Estimates for ideal, clean interfaces

1. Co(0001) on K-ended KMgF3(001) (cubic perovskite structure): ML-estimated r²SCAN+rVV10 (remark: this method failed a lab check: a work of adhesion's change between two substrates) work of separation 0.34 J/m²